| Compound | Space group | System | Theory | Adsorption energy of CO by RPBE [eV] |
|---|---|---|---|---|
| AlFe3As7Pt19 | Imm2 | (110) surface | ML-RPBE | -1.17 |